Predictions of a model fitted to DFT for materials that may not exist:

Calculations on tetragonal Rb₂AgCl₅ in No. 107 with ML-r2SCAN+SOC yield a spin-splitting coefficient αVB of 0.1246 eV Å.
Calculations on tetragonal RbIn₃As₂Te₂ in No. 119 with ML-r2SCAN+SOC yield a spin-splitting coefficient αVB of 0.1586 eV Å.
Calculations on monoclinic Sr₃Pm₂UN₆ in No. 12 with ML-r2SCAN+SOC yield a spin-splitting coefficient αVB of 0.0000 eV Å.
With ML-r2SCAN+SOC, we obtain for monoclinic C₁₀H₁₆Cl₅Cu₃N₄Po₂ in No. 15 a spin-splitting coefficient αVB of 0.0000 eV Å.
With ML-r2SCAN+SOC, we obtain for hexagonal YPuO₂ in No. 194 a spin-splitting coefficient αVB of 0.0000 eV Å.
Calculations on trigonal Mg₃Be₁₄Te₁₇ in No. 143 with ML-r2SCAN+SOC yield a spin-splitting coefficient αVB of 0.1110 eV Å.
Calculations on Mg3O2Se in P-6m2 with ML-r2SCAN+SOC yield a spin-splitting coefficient αVB of 0.0003 eV Å.
Calculations on orthorhombic Rb₂ZrCl₆ in No. 62 with ML-r2SCAN+SOC yield a spin-splitting coefficient αVB of 0.0000 eV Å.
With ML-r2SCAN+SOC, we obtain for TlAlS2 in C2/c a spin-splitting coefficient αVB of 0.0000 eV Å.
With ML-r2SCAN+SOC, we obtain for Li2MgSiS4 in I-4 a spin-splitting coefficient αVB of 0.0658 eV Å.
With ML-r2SCAN+SOC, we obtain for triclinic C₁₆H₁₅Pa₃O₂S in No. 2 a spin-splitting coefficient αVB of 0.0000 eV Å.
Calculations on orthorhombic Na₂ScYS₄ in No. 74 with ML-r2SCAN+SOC yield a spin-splitting coefficient αVB of 0.0000 eV Å.